Predictions of a model fitted to DFT for materials that may not exist (not first-principles results)

Within ML-HSE06, KSbO(OH)4 in No. 2 is found to have a formation energy per atom of -1.3 eV per atom.
Ba<sub>4</sub>YSc<sub>2</sub>TePd<sub>2</sub> in F-43m was studied in ML-r2SCAN, where its formation energy per atom equals -0.6 eV per atom.
Within ML-r2SCANh, CaZrN<sub>2</sub> in R-3m is found to have a formation energy per atom of -1.8 eV per atom.
Within ML-r2SCAN, BaY<sub>2</sub>Ga<sub>5</sub>Pt<sub>3</sub>Rh in P4/mmm is found to have a formation energy per atom of -0.9 eV per atom.
Ba<sub>2</sub>HgSe<sub>2</sub>O<sub>7</sub> in Pccm was studied in ML-r2SCAN+rVV10, where its formation energy per atom equals -1.8 eV per atom.
Y2AlH2 in I4/mmm was studied in ML-r2SCAN, where its formation energy per atom equals -0.6 eV per atom.
K2V3SiSnSb3 in C2 was studied in ML-r2SCAN+rVV10, where its formation energy per atom equals -0.3 eV per atom.
Within ML-r2SCAN, Ni<sub>2</sub>CuAl<sub>3</sub> in P-3m1 is found to have a formation energy per atom of -0.5 eV per atom.